Approximate values from a learned model for real and hypothetical materials (not calculations)

## PbZr2N2 (space group P4/nmm, No. 129)
ML-r²SCAN results
shear modulus: 35.1 GPa